Q: What does ML-r2SCAN+rVV10 give for non-crystalline W0.65B0.35O2.475 (remark: a learned potential made the glass)?
A: The elastic modulus (E) is 36.5 GPa.

Task: estimate the ML-PBEsol result for Nb2GaGe (Pmn21).
Answer: bulk elastic modulus 171 GPa

Task: estimate the ML-r2SCAN result for YCoIn2 (Cmcm, orthorhombic).
Answer: shear elastic modulus 38.0 GPa

Task: estimate the ML-HSE06 result for the La2WN4(101) surface (Pnma, orthorhombic) (from the bulk band edges).
Answer: VBM depth below vacuum 4.16 eV

Task: estimate the ML-r2SCAN with HSE06 band edges result for an aluminum atom occupying a germanium lattice site (Al_Ge) in Ag2GeS3 (Cmc2_1, orthorhombic) (remark: further charges may be stable).
Answer: (+/0) level relative to the valence band maximum 0.04 eV

Q: What does ML-HSE06 give for Sr2PtWO6 (C2/m, monoclinic)?
A: The estimated bandgap energy is 2.41 eV.

Q: What does ML-r2SCAN give for YGe3N5 (P21/c)?
A: The hole effective mass is 2.61 m₀.

Q: What does ML-r2SCAN+rVV10 with HSE06 band edges give for P6/mmm TaB2(10-11) on Fm-3m LaP(100) (remark: this method failed a lab check)?
A: The Schottky barrier to the conduction band is -0.49 eV.

Q: What does ML-r2SCAN+rVV10 with HSE06 band edges give for Ge (111) (Fd-3m) grown on CaS (100) (Fm-3m)?
A: The ΔEv (film relative to the substrate) is 2.41 eV.

Task: estimate the ML-r2SCAN result for a dilute Ir solute in Hf (P63/mmc).
Answer: heat of solution with respect to the pure elemental solute -0.38 eV

Q: What does ML-r2SCAN+rVV10 with HSE06 band edges give for CoSi2 (111)/ML MoTe2 (remark: this method failed a lab check)?
A: The Schottky barrier to the conduction band is 1.08 eV.

Q: What does ML-r2SCAN+U give for RuFe2ReO6 (Pmmn, orthorhombic)?
A: The shear elastic modulus is 81 GPa.

Task: estimate the ML-r2SCAN result for W4Nb3 (C2/m, monoclinic).
Answer: estimated bandgap energy 0.00 eV

Task: estimate the ML-HSE06 result for non-crystalline Si0.71Y0.25Sr0.04O1.835 (remark: a learned potential made the glass).
Answer: estimated bandgap energy with band tails included 5.82 eV

Task: estimate the ML-r2SCAN+rVV10 result for AgInCr4Se8 (F-43m).
Answer: estimated bandgap energy 0.27 eV

Q: What does ML-r2SCAN give for Mg8Ge3Te3O12 (P2_13, cubic)?
A: The ion-clamped dielectric constant (r²SCAN) is 4.12.

Q: What does ML-r2SCAN with hybrid band edges give for a-Al0.8Si0.2O1.6/InGaSb2 (remark: a learned potential made the glass; this method failed a lab check)?
A: The electron tunneling barrier is 3.43 eV.

Q: What does ML-r2SCAN+rVV10 with HSE06 band edges give for the LaOCl (001) (matlockite structure)–Cd (0001) interface?
A: The Schottky barrier to the conduction band is 1.41 eV.

Q: What does ML-HSE06 on a learned potential's paths give for interstitial niobium (Nb_i) diffusion in BiNb3(PO4)6 (R3, rhombohedral) (ion charge: 2, path: the easiest)?
A: The barrier height for migration is 1.84 eV.

Q: What does ML-r2SCAN with HSE06 band edges give for an oxygen self-interstitial (O_i) in CuInGaO4 (R3m, rhombohedral) (remark: further charges may be stable)?
A: The (+/0) level relative to the valence band maximum is 0.81 eV.

Q: What does ML-r2SCAN with HSE06 band edges give for a phosphorus atom occupying a tellurium lattice site (P_Te) in chalcopyrite CuBTe2 (remark: further charges may be stable)?
A: The (0/-) level relative to the valence band maximum is 0.07 eV.

Task: estimate the ML-r2SCAN result for the YMgAg(21-30) surface (P-62m, hexagonal).
Answer: work function 3.30 eV

Task: estimate the ML-r2SCAN result for the PdLa2Zn3(01-15) surface (R-3m, rhombohedral).
Answer: surface energy per unit area 0.92 J m⁻²

Task: estimate the ML-r2SCAN result for a neutral Re vacancy in Fe2ReGa (I4/mmm) (Re-rich).
Answer: formation enthalpy 0.91 eV

Q: What does ML-r2SCAN with HSE06's shift give for non-crystalline Si0.74Ti0.14Ta0.12O2.06 (remark: a learned potential made the glass; this method failed a lab check)?
A: The estimated E_Tauc is 4.95 eV.

Task: estimate the ML-r2SCAN result for the Sc6SiP2S3(010) surface (C2/m, monoclinic).
Answer: DFT-r2SCAN adsorption energy of atomic nitrogen -0.59 eV

Q: What does ML-HSE06 give for the gadolinium orthoaluminate(121) surface (Imma, orthorhombic) (from the bulk band edges)?
A: The VBM depth below vacuum is 7.85 eV.

Q: What does ML-r2SCAN+U give for Na3Cr3SnO8 (R-3m, rhombohedral)?
A: The hole effective mass is 7.2 m₀.

Task: estimate the ML-r2SCAN+rVV10 result for the strontium dichloride(001) surface (Pnma, orthorhombic) (from the bulk band edges).
Answer: VBM depth below vacuum 7.00 eV

Q: What does ML-r2SCAN give for a Mo3Ir gate electrode on a-HfSiO4 (remark: a learned potential made the glass)?
A: The unrelaxed interfacial separation energy per unit area is 1.77 J m⁻².

Q: What does ML-r2SCAN+rVV10 with HSE06 band edges give for Ca2Ta2O7 (110) (Fd-3m) grown on Ge (110) (Fd-3m)?
A: The ΔEv (film relative to the substrate) is -2.63 eV.

Task: estimate the ML-HSE06 result for Cs7SbTe2 (Immm, orthorhombic).
Answer: estimated bandgap energy 1.05 eV